Estimates, from a fitted model

compound | ML-estimated index of refraction
SrLaBiO4 | 2.22
Rb2Ni2(SO4)3 | 1.61
ZnGeTe | 3.35
I41/a Ho0.005NaYb0.995F4 | 1.42
PrHI4 | 2.19
Rb2CoTcF9 | 1.49
BaBi2O4 | 2.23
cadmium germanium nitride | 2.42
NH4MgF3 | 1.39
PH4ClO4 | 1.52
Rb2NiF4 | 1.45
La2Sr0.9Ba0.1Cu2O6.03 | 2.40
LiFeSi3O8 | 1.68
C2/c RbY(WO4)2 | 2.02
NNa4VS3 | 2.15
BaTbH2ClO3 | 1.80
CaCu0.2Ba0.8O2 | 1.95
Zn2Cu(PO4)2 | 1.72
Fm-3m Pb0.3312Ba0.2208Mn0.273Sr0.175F2 | 1.59
LiCuAsO4 | 1.84
K6S2O8ClF | 1.47
Ba2Cr3Ag2O12 | 2.09
Mg0.79Zn1.21O2 | 1.82
MnSiCu5Cl3Se5 | 2.58